Estimates, from a fitted model

Table. ML-estimated coefficient of linear thermal expansion [10⁻⁶/K].
K2Ir2Cl9 | 32
Al2GeS5 | 10
O2Ni | 9
AlGe2NaO6 | 7.8
TaTmS4 | 10
Al1.99Fe0.01SiS5 | 10
Hf4Al7Zn5 | 13
Zr0.6Sc0.4V2 | 7.6
Ca5P3O12I | 15
Cu7Pt4As | 14
Ni3C0.96I0.04 | 11
TlHO2 | 12
Ni0.11Zn0.89O (Fm-3m) | 9
CrH21N3F15 | 28
VNdSe2O8 (P2_1/m) | 13
Ge0.87In0.13S | 14